ML-r2SCAN predicts that V9CuAgS13 [C2/m] has a cohesive energy Ec of 4.7 eV per atom. ML-r2SCAN predicts that Ag2HfGeO5 [P2_1/c] has a cohesive energy Ec of 5.2 eV per atom. ML-r2SCAN predicts that GdCoN [P42/mmc] has a cohesive energy Ec of 5.5 eV per atom. ML-r2SCAN gives HfMnAl2Fe2Ir2 [I4mm] a cohesive energy Ec of 5.6 eV per atom. ML-r2SCAN+rVV10 gives Cr4S2Te [R-3m] a cohesive energy Ec of 3.9 eV per atom. ML-r2SCAN predicts that Sr2Ca7Ba2 [C2/m] has a cohesive energy Ec of 1.9 eV per atom. ML-r2SCAN gives Zr6Sn3Ir10Pd12Ru5 [Immm] a cohesive energy Ec of 6.0 eV per atom. ML-r2SCAN predicts that Li7AsN4 [P-43m] has a cohesive energy Ec of 3.3 eV per atom. ML-r2SCAN predicts that NiTe6 [P-3m1] has a cohesive energy Ec of 2.6 eV per atom. ML-r2SCAN+rVV10 predicts that TaAg3Te4 [P-43m] has a cohesive energy Ec of 3.7 eV per atom. ML-r2SCAN+rVV10 predicts that La2U2Se9 [Pmma] has a cohesive energy Ec of 5.1 eV per atom. ML-r2SCAN predicts that BaCd4Ir4 [P42/nmc] has a cohesive energy Ec of 3.9 eV per atom. ML-r2SCAN gives Ca2Pt4Sb3Ge [P-4m2] a cohesive energy Ec of 4.6 eV per atom. ML-r2SCAN gives ScPd2B [P6_222] a cohesive energy Ec of 5.3 eV per atom. ML-r2SCAN predicts that Li2MgSi20 [I4/mmm] has a cohesive energy Ec of 4.2 eV per atom. ML-r2SCAN predicts that NbMo2Ge [P4_2/mmc] has a cohesive energy Ec of 5.7 eV per atom. ML-r2SCAN predicts that Ca2CuAl4Ge2 [I4/mmm] has a cohesive energy Ec of 3.8 eV per atom. ML-r2SCAN predicts that CrCTaO6 [P312] has a cohesive energy Ec of 6.3 eV per atom. ML-r2SCAN+rVV10 gives RbZnAuSe2 [Cmme] a cohesive energy Ec of 3.2 eV per atom. ML-r2SCAN gives LaAuIr2Sn [I4mm] a cohesive energy Ec of 5.5 eV per atom. ML-r2SCAN+rVV10 gives LaYNCl3 [C2/m] a cohesive energy Ec of 5.4 eV per atom. ML-r2SCAN predicts that LiHfHF6 [P1] has a cohesive energy Ec of 5.1 eV per atom. ML-r2SCAN gives Sr2Ir3GaSn4 [P-4m2] a cohesive energy Ec of 4.5 eV per atom. ML-r2SCAN predicts that BeYNb2N5 [P-3m1] has a cohesive energy Ec of 6.2 eV per atom.